Estimates for ideal, clean interfaces

Formula, Functional, Remark, Result
trigonal TiSe2(0001) grown on rhombohedral Sr3P2O8(01-12), ML-predicted r²SCAN+rVV10, this method failed a lab check: work of separation, ideal work of separation (W_sep) 0.3 J m⁻²
D03 Fe3Si(110) grown on orthorhombic ZnGeN2(100), ML-predicted r²SCAN+rVV10, this method failed a lab check: work of separation, ideal work of separation (W_sep) 2.3 J m⁻²
interface between Al3Sc(111) and Zr-ended SrZrO3(010) (orthorhombic perovskite type), ML-predicted r²SCAN+rVV10, this method failed a lab check: a work of adhesion's change between two substrates, separation work 1.4 J m⁻²
interface between Na(110) and VSi2(0001) (C40 type), ML-predicted r²SCAN+rVV10, "this method has passed no lab check, and failed one on pairs that react", separation work 1.1 J m⁻²
β′-NbRu(111) grown on tetragonal PbTiO3(210), ML-predicted r²SCAN+rVV10, this method failed a lab check: work of separation, ideal work of separation (W_sep) 2.4 J m⁻²
interface between Ga(010) and CoSi2(110) (fluorite type), ML-predicted r²SCAN+rVV10, "this method has passed no lab check, and failed one on pairs that react", separation work 2.4 J m⁻²
CsCl-type TbZn(100) grown on tetragonal CuAl2(110), ML-predicted r²SCAN+rVV10, -, ideal work of separation (W_sep) 2.8 J m⁻²
Ca(001) on Sc-ended ScB2(11−21) (aluminium diboride structure), ML-predicted r²SCAN+rVV10, "this method has passed no lab check, and failed one on pairs that react", separation work 1.3 J m⁻²
cubic HoTl(100) grown on perovskite GdGaO3(001), ML-predicted r²SCAN+rVV10, this method failed a lab check: work of separation, ideal work of separation (W_sep) 2.6 J m⁻²
hexagonal MoTe2(0001) grown on rhombohedral KLaO2(0001), ML-predicted r²SCAN+rVV10, -, ideal work of separation (W_sep) 0.3 J m⁻²
fcc Pt(100) grown on hexagonal MoTe2(0001), ML-predicted r²SCAN+rVV10, this method failed a lab check: work of separation, ideal work of separation (W_sep) 1.7 J m⁻²
cubic YB12(100) grown on hexagonal Nb2GaC(0001), ML-predicted r²SCAN+rVV10, -, ideal work of separation (W_sep) 5 J m⁻²